ML-LDA gives the (112) surface of La2FeNi3As4 (space group P-4m2) a surface energy γ of 1.2 J/m2.